Estimates, from a fitted model

ML-estimated volume modulus [GPa]:
LiDySi = 65
Cd2N6 = 39
Dy2Ti2Te7 (Fd-3m, cubic) = 42
Mn2C = 180
Cd0.87Mg0.13 = 49
Ca3Zn2(FO2)2 = 100
Sr17Tb16Pb8Ir4O57 = 110
Pt2N6 = 80
GaMnRh2 = 190
NdScAs2O6 = 90
CeFe2Al2 (I4/mmm, tetragonal) = 90
Fe2Co = 170
TlPtCl3 = 19
Zn0.9Mn0.1Se = 64
BaRe2O8 = 30
Y3In3BW2 = 100
BaTi4Ni3O12 = 160
TiBi2 = 77
Ga0.92Pb0.08 = 56
Zr2GeC = 170
BaCaTa2O7 = 110
Rb4Cr4CO15 = 23
Ge3.8Si0.2P2.65 = 52
LiNi0.225Co0.025Cu0.25Mn1.5O4 (Fd-3m, cubic) = 130
Al2Mn = 100
MnSnS3 = 42
SrMnH9 = 32
La2AlCo2 = 63
Nd0.71Sr0.29CoO3 (Imma, orthorhombic) = 160
InMnSm = 60
CsEuFe4Sb4 = 39
Re0.8Ru0.2 = 360